ML-r²SCAN predicts that monoclinic Li4CaW3O12 [No. 13] has a predicted band gap of 4.15 eV.

ML-r²SCAN gives tetragonal Nb14AlSn [No. 123] a predicted band gap of 0.00 eV.

ML-r²SCAN gives monoclinic Ba4Mg2Si3Ge3N12 [No. 4] a predicted band gap of 3.10 eV.

ML-r²SCAN gives Ta3Ga5Ge4 [P63mc] a predicted band gap of 0.00 eV.

ML-r2SCAN+U predicts that rhombohedral Na7GaCr10O20 [No. 160] has a predicted band gap of 2.39 eV.

ML-r2SCAN+rVV10 predicts that orthorhombic Y2AuSb3 [No. 69] has a predicted band gap of 0.00 eV.

ML-r²SCAN predicts that orthorhombic Sc2Te [No. 63] has a predicted band gap of 0.00 eV.

ML-r²SCAN predicts that orthorhombic CaZn2In5 [No. 71] has a predicted band gap of 0.00 eV.

ML-r²SCAN gives tetragonal Ti6ZrN7 [No. 81] a predicted band gap of 0.00 eV.

ML-r2SCAN+rVV10 predicts that rhombohedral BiZnTe2 [No. 166] has a predicted band gap of 0.00 eV.

ML-r²SCAN gives Zr11Ag3O10 [P31m] a predicted band gap of 0.00 eV.

ML-r2SCAN+rVV10 predicts that triclinic Rb2GeTe4 [No. 2] has a predicted band gap of 1.04 eV.